Estimated by a model fitted to DFT

ML-predicted r2SCAN+rVV10 predicts that the P4₂/mnm tin dioxide (110)/Pm-3m strontium titanate (110) interface has a work of separation (WoS) of 1.18 J/m2. ML-predicted r2SCAN+rVV10 predicts that the F-43m beryllium telluride (110)/Cmme Pb₂OClF(010) interface has a work of separation (WoS) of 0.59 J/m2. ML-predicted r2SCAN+rVV10 predicts that gold(001) deposited on W-ended ditungsten boride (001) (CuAl2 type) (remark: this method has passed no lab check, and failed one on pairs that react) has an interfacial cleavage energy of 4.05 J/m2. ML-predicted r2SCAN+rVV10 predicts that aluminum(111) deposited on lead fluoride (111) (fluorite type) (remark: this method failed a lab check: a work of adhesion's change between two substrates) has an interfacial cleavage energy of 0.92 J/m2. ML-predicted r2SCAN+rVV10 gives the Im-3m tantalum(110)/Pm-3m cesium auride (110) interface (remark: this method failed a lab check: work of separation) a work of separation (WoS) of 1.62 J/m2. ML-predicted r2SCAN+rVV10 predicts that the I4₁/amd lutetium phosphate (110)/Fm-3m rubidium selenide (111) interface has a work of separation (WoS) of 0.4 J/m2. ML-predicted r2SCAN+rVV10 gives the I4/mmm Y₂BiO₂(103)/P6/mmm LaGa₂(0001) interface a work of separation (WoS) of 1.63 J/m2. ML-predicted r2SCAN+rVV10 gives the R-3m Ti₈C₅(01-15)/P6₃/mmc nickel arsenide (10-11) interface a work of separation (WoS) of 3.65 J/m2. ML-predicted r2SCAN+rVV10 gives the Im-3m potassium(100)/P6₃/mmc SrCuAs(10-10) interface (remark: this method failed a lab check: work of separation) a work of separation (WoS) of 0.52 J/m2. ML-predicted r2SCAN+rVV10 predicts that the P6₃/mcm Zr₅Al₃C(10-10)/F-43m VFeSb(110) interface (remark: this method failed a lab check: work of separation) has a work of separation (WoS) of 3.16 J/m2. ML-predicted r2SCAN+rVV10 gives potassium(110) deposited on titanium dioxide (101) (rutile structure) (remark: this method failed a lab check: a work of adhesion's change between two substrates) an interfacial cleavage energy of 0.92 J/m2. ML-predicted r2SCAN+rVV10 predicts that the P6₃/mmc chromium aluminum carbide (0001)/Fm-3m titanium nitride (100) interface has a work of separation (WoS) of 2.89 J/m2. ML-predicted r2SCAN+rVV10 gives the Pm-3m PdCu₃(110)/Fm-3m zirconia(110) interface (remark: this method failed a lab check: work of separation) a work of separation (WoS) of 1.89 J/m2. ML-predicted r2SCAN+rVV10 predicts that the Cmcm Pd₃Te₂(021)/P6₃/mmc trititanium aluminide (0001) interface has a work of separation (WoS) of 3.45 J/m2. ML-predicted r2SCAN+rVV10 predicts that the Fm-3m titanium carbide (100)/Fm-3m barium sulfide (100) interface (remark: this method failed a lab check: work of separation) has a work of separation (WoS) of 0.71 J/m2. ML-predicted r2SCAN+rVV10 gives P63/mmc Be(0001) on 4H SiC(0001)A (remark: this method failed a lab check: work of separation) a work of separation (WoS) of 3.92 J/m2. ML-predicted r2SCAN+rVV10 predicts that the R-3m bismuth(01-12)/I222 Ag₂BaSnSe₄(001) interface (remark: this method failed a lab check: work of separation) has a work of separation (WoS) of 0.34 J/m2. ML-predicted r2SCAN+rVV10 predicts that the P6₃mc zinc sulfide (10-10)/P6₃/mmc lithium phosphide (0001) interface has a work of separation (WoS) of 0.78 J/m2. ML-predicted r2SCAN+rVV10 gives Pm-3m NiAl(110) on Pm-3m Pd3Sn(110) a work of separation (WoS) of 3.46 J/m2. ML-predicted r2SCAN+rVV10 predicts that the P6/mmm magnesium diboride (0001)/I-42d copper gallium sulfide (101) interface (remark: this method failed a lab check: work of separation) has a work of separation (WoS) of 1.59 J/m2. ML-predicted r2SCAN+rVV10 gives the Pnma gadolinium scandate (100)/Fm-3m magnesium silicide (110) interface a work of separation (WoS) of 1.22 J/m2. ML-predicted r2SCAN+rVV10 gives the Cmc2₁ Ge₂ON₂(010)/P4₂/mnm magnesium tantalate (101) interface a work of separation (WoS) of 1.72 J/m2. ML-predicted r2SCAN+rVV10 gives lanthanum(001) deposited on indium tantalate (−111) (wolframite type) (remark: this method failed a lab check: a work of adhesion's change between two substrates) an interfacial cleavage energy of 2.88 J/m2. ML-predicted r2SCAN+rVV10 gives the Im-3m potassium(111)/Fm-3m calcium fluoride (111) interface (remark: this method failed a lab check: work of separation) a work of separation (WoS) of 0.34 J/m2.